- W5Mn4In [#123]: ML-r²SCAN estimated energy gap 0.00 eV
- BP [F-43m], Be on B's site: an ML model of the study of a defect (r²SCAN, against HSE06's band edges) (remark: further charges may be stable) formation energy of the defect with the Fermi level at mid-gap, under growth conditions that favour it 0.77 eV
- Ta5ZrN4 [#12]: ML-r²SCAN estimated energy gap 0.00 eV
- Re in Al at 450 K: ML-r²SCAN grain-boundary segregation free energy ΔG_seg -0.30 eV
- BeZnSeS [R3m]: ML-HSE06 optical dielectric constant 5.45
- amorphous SiO2/HfO2 with a mixed-oxide dipole layer (75% Ca, 25% Tb): ML-r²SCAN (remark: a learned potential made the glass; this method failed a lab check; the HfO2 is largely crystalline) Vth shift -0.773 V
- barium metasilicate (BaSiO3) [#15], (010) surface plane: ML-r²SCAN IP 5.02 eV
- Y3Si5 on 4H-SiC(000-1): ML-r²SCAN with HSE06 band edges (remark: this method failed a lab check) Schottky barrier height for electrons 2.08 eV